compound, space group, theory, result
Rb5CsF6, C2/m, ML-r2SCAN meta-GGA, hole effective mass 6 m_0
NaLi2As, #62, ML-r2SCAN meta-GGA, hole effective mass 0.6 m_0
CsKPdS2, #44, ML-r2SCAN+rVV10, hole effective mass 1.5 m_0
Mg2MoSe3, #1, ML-r2SCAN+rVV10, hole effective mass 2.3 m_0
YMoO4, #2, "ML-r2SCAN, averaged at 300 K, over all directions", average hole effective mass 6 m_0
GaCrS3, #11, ML-r2SCAN+rVV10, hole effective mass 1.6 m_0
CaScCoWO6, #146, ML-r2SCAN+U, hole effective mass 7 m_0
ScOF, #129, ML-r2SCAN meta-GGA, hole effective mass 1.5 m_0
CsMnH3, P63/mmc, ML-r2SCAN meta-GGA, hole effective mass 5 m_0
RbCsRuF6, #149, ML-r2SCAN+rVV10, hole effective mass 38 m_0
C5H6AgPO3, #82, ML-r2SCAN+rVV10, hole effective mass 5 m_0
SrZr2O5, #64, ML-r2SCAN meta-GGA, hole effective mass 2.8 m_0
NpTl4InSnO9, #121, ML-r2SCAN meta-GGA, hole effective mass 2.0 m_0
RbAgMoS4, #82, ML-r2SCAN+rVV10, hole effective mass 1.6 m_0
CsGaHP3O10, #36, ML-r2SCAN meta-GGA, hole effective mass 8 m_0
Fr2Cs6Mg3H14, #2, ML-r2SCAN meta-GGA, hole effective mass 2.0 m_0
BiCu2O3, P21/m, ML-r2SCAN meta-GGA, hole effective mass 2.5 m_0
Ra3Ti4Nb4O21, #15, ML-r2SCAN meta-GGA, hole effective mass 5 m_0
CsNaLiSb, P-3m1, ML-r2SCAN+rVV10, hole effective mass 1.4 m_0
Y3Mn3In5Te9S2, #148, ML-r2SCAN+rVV10, hole effective mass 0.6 m_0
NaLiV2O6, #4, ML-r2SCAN meta-GGA, hole effective mass 11 m_0
AlPO4·2H2O, P21/c, ML-r2SCAN meta-GGA, hole effective mass 7 m_0
CsTl3Au4Se7, #19, ML-r2SCAN+rVV10, hole effective mass 1.4 m_0
NaAg3F6, Amm2, ML-r2SCAN meta-GGA, hole effective mass 6 m_0
Rb3Tc2Au4F25, C2/c, ML-r2SCAN meta-GGA, hole effective mass 29 m_0
Bi2IrThO6, #1, ML-r2SCAN+U, hole effective mass 2.0 m_0
Ag7AlF12, #2, ML-r2SCAN meta-GGA, hole effective mass 12 m_0
ScGaTe2Se, #14, ML-r2SCAN+rVV10, hole effective mass 0.5 m_0
LaMg2GaO5, P63/m, ML-r2SCAN meta-GGA, hole effective mass 2.5 m_0
Mn12H14O2, #2, ML-r2SCAN+rVV10, hole effective mass 4 m_0
Sc2Al2C3, #166, ML-r2SCAN meta-GGA, hole effective mass 0.4 m_0
ScMoO4Cl, #12, ML-r2SCAN meta-GGA, hole effective mass 2.7 m_0